Surrogate-model predictions

| crystal | method | remark | work of separation [J/m²] |
|---|---|---|---|
| CsCl-type NdHg(110) on a hexagonal Ta2GaC(0001) substrate | ML-estimated r2SCAN+rVV10 | - | 3 |
| pyrochlore Gd2Ti2O7(110) on a fluorite ThO2(110) substrate | ML-estimated r2SCAN+rVV10 | - | 1.11 |
| fcc Rh(110) on a chalcopyrite MgGeP2(001) substrate | ML-estimated r2SCAN+rVV10 | this method failed a lab check: work of separation | 3.73 |
| tetragonal Hf3Si2(100) on a trigonal Sb2Te(0001) substrate | ML-estimated r2SCAN+rVV10 | - | 2.05 |
| body-centered tetragonal In(110) on a tetragonal SrNb4O6(001) substrate | ML-estimated r2SCAN+rVV10 | - | 0.87 |
| tetragonal CuGaSe2(110) on a cubic GaN(110) substrate | ML-estimated r2SCAN+rVV10 | - | 0.89 |
| Zr(0001) on Ta2O5(100) (B-type pentoxide structure) | ML-estimated r2SCAN+rVV10 | this method failed a lab check: a work of adhesion's change between two substrates | 3.08 |
| cubic V3Sb(100) on a hexagonal Ti2InN(0001) substrate | ML-estimated r2SCAN+rVV10 | - | 3.89 |